compound & space group & method & remark & result \\
\hline
crystalline W3YC4 electrode on HfSiO4, interfacial oxygen 2 nm⁻² & - & ML-r2SCAN & a learned potential made the glass; this method failed a lab check & EWF 4.7 eV \\
(010) Ti4V3Au5C4 surface & Pnnm & ML-r2SCAN & - & surface energy σ 1.2 J/m² \\